Formula; Space group; System; Theory; Remark; Result
CoAl(110)/CoO-ended PtCoO2(01−11) interface; -; -; ML-r²SCAN+rVV10; this method failed a lab check; work of separation (WoS) 2.97 J/m²
SrCu2In5; Immm; (103) surface; ML-RPBE; -; ΔE_S (RPBE) -1.07 eV